Estimates, from a fitted model

# ML-estimated formation energy [eV/atom]; ML-estimated bulk modulus [GPa]
SbF5 | -2.26 14.2
BrOSb | -1.13 25.0
AgBa₂ | -0.18 14.7
CuO₅STl₂ (C2/c) | -1.22 39.0
Ba₅CrO₈ | -2.81 68
Cs3Al3Cr2SiO10 | -2.80 66
CdCl₃I | -0.81 16.8
Al₅Cd₂Er₃O₁₄ | -3.27 179
BeF₁₇K₅P₂ | -3.16 19.9
KIn3 | -0.23 26.1
MgRu | -0.02 125
BaCoF₇Ho₃O₃ | -3.77 97
ScF (scandium monofluoride) | -2.83 82
GaPt5 | -0.26 253
DyPr | -0.07 35.9
F₅SmZn | -3.59 72
Na₄PSbSe₇Zn | -0.79 25.0
Cl₂ILiO₂ | -0.95 17.2
SnMo4 | 0.02 223
Tl₀.₉₉K₀.₀₁F₃ | -1.90 67
CsMgF3 | -3.56 44.4
AlO (F-43m) | -2.81 140
Ca₂CdCu₂ | -0.21 46.4
Hg₆O₇Ti₂ | -1.47 61